Ag<sub>2</sub>Mg(SeO<sub>3</sub>)<sub>2</sub> (C2/m); ML-DFT (r2SCAN); m<sub>h</sub>: 2.0 m_e
AgGeH2Cl8 (C2/m); ML-r²SCAN+rVV10; m<sub>h</sub>: 3 m_e
Ca2GdRuH6 (C2/m); ML-DFT (r2SCAN); m<sub>h</sub>: 4 m_e
NaGaBr3 (P21/m); ML-r²SCAN+rVV10; m<sub>h</sub>: 4 m_e